Estimates, from a fitted model

Columns: ML-estimated Debye temperature [K]; ML-estimated linear expansion coefficient [10⁻⁶ K⁻¹]
Fd-3m SrCo2: 242 15.3
dipotassium diselenide (KSe): 188 32.3
Nb3S10: 290 12.6
Fe2Ga4Eu7P10: 280 12.6
Al3Mn5Ho4: 293 13.4
Cd3La: 193 18.1
CuCeAs2: 269 14.6
Mg2LuNd9: 165 13.3
TbSiNi: 339 11.7
BAsPb4O8: 217 17.3
Nd2Si4Ir3: 337 9.4
YSi10Mo2: 617 8.9
Pt3Bi2: 179 11.0
RuCrBaAs2: 257 12.0
LuFe0.2Mn0.8O3: 418 8.1
P63/mmc PbLa3: 159 11.7
Pnma ZrCsSN: 233 14.6
Cu0.6Mo5.4V: 406 7.1
ZnTiCo2As2: 351 12.2
NaN0.92Br0.08O2: 292 35.8
Eu0.75Ca0.25Ag2: 176 21.5
R-3 Be2TeO4: 425 12.5
AlGe2Y: 302 14.5
Cr3CO: 550 9.8